Output of a DFT surrogate for materials that may not exist (not first-principles results).

formula & symmetry & system & theory & remark & result \\
\hline
Cu₂Se₃Ti & #12 & substitutional Pm impurity at the Ti site (Pm_Ti), in the growth that favours it most & ML-r2SCAN with HSE06 band edges & further charges may be stable & defect formation energy E^f for a mid-gap Fermi level 1.61 eV \\
PbO & P4/nmm & Li on Pb's site, in the growth that favours it most & ML-r2SCAN+rVV10 with HSE06 band edges & further charges may be stable & defect formation energy E^f for a mid-gap Fermi level 0.64 eV \\
BaCaZnAs2 & Cmc21 & Ba vacancy, in the growth that favours it most & ML-r2SCAN with HSE06 band edges & further charges may be stable & defect formation energy E^f for a mid-gap Fermi level 1.35 eV \\
MnGa2Sn3O10 & Pbcn & interstitial Sn, in the growth that favours it most & ML-r2SCAN with HSE06 band edges & further charges may be stable & defect formation energy E^f for a mid-gap Fermi level 2.26 eV \\
Rb4ZrS4 & P42/nmc & interstitial N, in the growth that favours it most & ML-r2SCAN with HSE06 band edges & further charges may be stable & defect formation energy E^f for a mid-gap Fermi level 2.96 eV \\
Sr2Sc2O5 & C2/m & interstitial Br & an ML model of the study of a defect (r2SCAN, against HSE06's band edges) & further charges may be stable & defect formation enthalpy at mid-gap EF under the growth conditions most favourable to the defect 3.12 eV \\
InVO4 & P2/c & interstitial H, in the growth that favours it most & ML-r2SCAN with HSE06 band edges & further charges may be stable & defect formation energy E^f for a mid-gap Fermi level -0.49 eV \\
Cu₂F₆Si & #87 & vacant F site (Va_F), in the growth that favours it most & ML-r2SCAN with HSE06 band edges & further charges may be stable & defect formation energy E^f for a mid-gap Fermi level 1.94 eV \\
Al4SnO7 & Pmn21 & interstitial I & an ML model of the study of a defect (r2SCAN, against HSE06's band edges) & further charges may be stable & defect formation enthalpy at mid-gap EF under the growth conditions most favourable to the defect 3.52 eV \\
NaO₃Ta & #161 & vacant Na site (Va_Na), in the growth that favours it most & ML-r2SCAN with HSE06 band edges & further charges may be stable & defect formation energy E^f for a mid-gap Fermi level 0.45 eV \\
B₆BaHfS₁₈Sr₆ & #148 & substitutional Tb impurity at the Sr site (Tb_Sr), in the growth that favours it most & ML-r2SCAN with HSE06 band edges & further charges may be stable & defect formation energy E^f for a mid-gap Fermi level 0.43 eV \\
CN₂Zn & #122 & interstitial Ni (Niᵢ) & an ML model of the study of a defect (r2SCAN, against HSE06's band edges) & further charges may be stable & defect formation enthalpy at mid-gap EF under the growth conditions most favourable to the defect 3.15 eV \\
Be₃P₂ & #186 & P-on-Be antisite defect (P_Be), in the growth that favours it most & ML-r2SCAN with HSE06 band edges & further charges may be stable & defect formation energy E^f for a mid-gap Fermi level 2.47 eV \\
AgCdCuS₄Si & #82 & substitutional Al impurity at the Si site (Al_Si), in the growth that favours it most & ML-r2SCAN with HSE06 band edges & further charges may be stable & defect formation energy E^f for a mid-gap Fermi level 0.32 eV \\
Ca₇Ga₆Se₁₅Te₈Zn & #216 & vacant Ca site (Va_Ca), in the growth that favours it most & ML-r2SCAN+rVV10 with HSE06 band edges & further charges may be stable & defect formation energy E^f for a mid-gap Fermi level 0.83 eV \\
GaScTe₃ & #160 & vacant Ga site (Va_Ga), in the growth that favours it most & ML-r2SCAN with HSE06 band edges & further charges may be stable & defect formation energy E^f for a mid-gap Fermi level 0.87 eV \\
Cu₂In₂S₃Se & #5 & vacant Se site (Va_Se), in the growth that favours it most & ML-r2SCAN with HSE06 band edges & further charges may be stable & defect formation energy E^f for a mid-gap Fermi level 1.17 eV \\
Ca₂O₄Si & #62 & substitutional Ge impurity at the Si site (Ge_Si), in the growth that favours it most & ML-r2SCAN with HSE06 band edges & further charges may be stable & defect formation energy E^f for a mid-gap Fermi level 0.00 eV \\
Hf₂S₆Te & #12 & substitutional In impurity at the S site (In_S), in the growth that favours it most & ML-r2SCAN+rVV10 with HSE06 band edges & further charges may be stable & defect formation energy E^f for a mid-gap Fermi level 2.17 eV \\
Ag₂CdS₂Se₂Sn & #5 & interstitial Zn (Znᵢ) & an ML model of the study of a defect (r2SCAN+rVV10, against HSE06's band edges) & further charges may be stable & defect formation enthalpy at mid-gap EF under the growth conditions most favourable to the defect 1.80 eV \\
Ba2P2Se6 & P21/c & interstitial Mn, in the growth that favours it most & ML-r2SCAN+rVV10 with HSE06 band edges & further charges may be stable & defect formation energy E^f for a mid-gap Fermi level 1.79 eV \\
zincblende GeSn & - & Ge-on-Sn antisite defect (Ge_Sn), in the growth that favours it most & ML-r2SCAN with HSE06 band edges & further charges may be stable & defect formation energy E^f for a mid-gap Fermi level 0.05 eV \\
BiLiPtSe₃ & #19 & vacant Pt site (Va_Pt), in the growth that favours it most & ML-r2SCAN with HSE06 band edges & further charges may be stable & defect formation energy E^f for a mid-gap Fermi level 1.11 eV \\
AlCd₂CuSe₄ & #8 & substitutional Ni impurity at the Cu site (Ni_Cu), in the growth that favours it most & ML-r2SCAN+rVV10 with HSE06 band edges & further charges may be stable & defect formation energy E^f for a mid-gap Fermi level 0.54 eV \\